These calculated values have been blurred a little, so none is exact

B1 MgO, nearest-neighbour configuration of interstitial H and one Ti atom in place of a host Mg atom by approximate HSE06 → transition level above valence band (0/-1) 5.51 eV
m-ZrO2, O monovacancy and Sc on the Zr sublattice side by side by approximate HSE06 (remark: at or just beyond a band edge in HSE06) → E(-1/-2) − E_VBM 4.86 eV
hexagonal La2O3 (P-3m1), F on O's site next to N on O's site by approximate HSE06 (remark: the host may rearrange around F_O–N_O(+6); F_O–N_O(+6) may not be converged; the host may rearrange around F_O–N_O(+5); F_O–N_O(+5) may not be converged) → transition level for +6/+5 relative to the VBM 1.62 eV
wurtzite GaN, As_N-V_N complex by approximate HSE06 → transition level above valence band (+3/+1) 0.4 eV